Compound & Space group & System & Method & Remark & Result \\
\hline
CdMnO$_3$ & R$\bar{3}$ & paired Mn-on-Cd and Cd-on-Mn antisites, charge: 0 & ML-r2SCAN & - & close anti-site pair energy 2.12 eV \\
a-Si$_{30.5}$B$_{7.2}$O$_{43.6}$N$_{18.7}$ & - & - & ML-r2SCAN+rVV10 & a learned potential made the glass & density 2.38 g/cm³ \\
Ba2CdZnTeS3 & Pmm2 & - & ML-HSE06 & - & estimated energy band gap 1.85 eV \\
(010)-oriented B$_2$CaH$_8$ surface & C222 & - & ML-r2SCAN & - & ionisation energy 7.75 eV \\
Ag$_3$Cl$_{12}$MoTeY$_3$ & P$\bar{3}$1c & - & ML-r2SCAN+U+rVV10 and HSE06 & - & static dielectric constant κ 6.8 \\
CCr$_6$N$_3$ & R3 & - & ML-r2SCAN & - & estimated energy band gap 0.00 eV \\
B$_2$Ni$_4$Y & P4$_2$/mnm & - & ML-r2SCAN & - & ΔE$_f$ -0.44 eV per atom \\
Ag$_2$NiO$_4$Ru & P2/m & - & ML-r2SCAN+U & without LO-TO splitting & top zone-centre optical mode 651 cm-1 \\
PdBi$_2$/ML ZrS$_2$ junction & - & - & ML-r2SCAN+rVV10 & - & unrelaxed work of adhesion 0.47 J/m² \\
(100)-oriented cubic K$_2$O$_{12}$S$_3$Zn$_2$ surface & - & - & ML-r2SCAN & - & ionisation energy 6.74 eV \\
CaSb$_2$Zn$_2$ & P$\bar{3}$m1 & vacancy on the antimony sublattice & ML-HSE06 & further charges may be stable & charge-state transition level (+1/0) referenced to the VBM 0.26 eV \\
B$_3$CuSc$_2$ & P$\bar{3}$m1 & - & ML-r2SCAN & - & estimated energy band gap 0.00 eV \\